Estimates, from a fitted model

Each compound, then its ML-estimated melting point T_m [kelvin]
Mn₅Al₂: 1500
Te₈NbMo₆: 1300
Cs₃PbBr₅: 830
potassium calcium trifluoride (KCaF₃): 1400
Ga₂GeBr₁₀: 410
KInI₄: 600
KAl₄F₁₃: 1100
CeRu2P2: 1900